Source of all values: a machine-learned model estimating the named method's output, not calculations or measurements. Some random noise has been added.

At the surrogate r2SCAN level, the segregation energy (minimum dopant energy over interface sites minus its energy within the semiconductor) for substitutional S at the plane of contact between PtSn4 and Si(110) (remark: an idealized interface) is about -2.3 eV.
The predicted binding energy (separated minus paired, all defects neutral) for the nearest-neighbour pair of an extra F atom between lattice sites and the Re-on-Si substitution in SiGe, using surrogate HSE06, is 1.39 eV.
At the surrogate HSE06 level, the defect binding energy (pair and separate parts all uncharged, positive means bound) for the nearest-neighbour configuration of C at a site normally held by Ge and a single Ag atom replacing Ge in Ge (Fd-3m) is 0.9 eV.
Question: For a single Si atom replacing Te and the Mo adatom in adjacent positions in the monolayer MoTe2 lattice, what is the pair stabilization energy (energy saved by combining two neutral defects into a neutral complex) in surrogate HSE06? Answer: 0.3 eV.
Q: What is the surrogate r2SCAN interfacial work of separation for the Ta(110)/TiAl-ended antiperovskite-type Ti3AlN(001) boundary decorated with an amount of N equivalent to 1/3 ML (remark: not checked against measurements)? A: 2.8 J/m².
Result for HfIr3 on Si(111) with the Ni_i defect at the interface (remark: an idealized interface), surrogate r2SCAN level, segregation energy: -1.9 eV.
The table lists the surrogate HSE06 neutral binding energy (referenced to the two isolated neutral defects, positive if pairing is favoured) for substitutional In on the Sn site adjacent to the H-on-O substitution in SnO2 (P42/mnm) as 1.2 eV.
This section concerns a single Nb interstitial at the interface of SiGe(001) with an overlayer of amorphous Ca0.8Ge0.2O1.2 (remark: an idealized interface; a learned potential made the glass), whose energy of segregation (dopant at the optimal interface site minus dopant in the semiconductor) in surrogate r2SCAN is -0.48 eV.
Applied to the Ru_i defect in the interfacial region of Ta2Si/SiGe(001) (remark: an idealized interface), surrogate r2SCAN gives the segregation energy as -2.6 eV.
[surrogate r2SCAN] The segregation energy (dopant energy at the best interface site minus that inside the semiconductor) for Ge on the Si sublattice at the Si(111) face beneath a layer of Pt2Si (remark: an idealized interface) is 0.26 eV.
The best-site segregation energy (interface minus semiconductor interior) for the Au interstitial at the plane of contact between NiSi2 and Si(110) (remark: an idealized interface), according to surrogate r2SCAN, is -1.7 eV.
Note on Hf at a site normally held by Si paired with Zr at a site normally held by Ge at nearest-neighbour distance in SiGe, ordered as zinc blende (the real alloy is random) (remark: all defects neutral): pair binding energy with surrogate HSE06 is 2.3 eV.
Our surrogate HSE06 estimate of the trap binding energy (last interstitial only, all species neutral, positive if trapped) for the defect in silicon made by adding the Ag_i defect to a vacancy with two In on neighbouring lattice sites is 3.0 eV.
In this work, the pairwise binding energy for Re on a host lattice site and a single O interstitial side by side in Ge (Fd-3m) (remark: all defects neutral) at the surrogate HSE06 level is 1.0 eV.
The short answer is that the surrogate HSE06 pair stabilization energy (energy saved by combining two neutral defects into a neutral complex) for the 1NN complex of one Li atom in an interstitial position with the Cu_i defect in SiGe is about 0.7 eV.
The total vacancy-dopant binding energy for a vacant site bordered by one Ga and three Sb in substitutional positions in Ge (Fd-3m) (remark: all defects neutral), according to surrogate HSE06, is 5.3 eV.
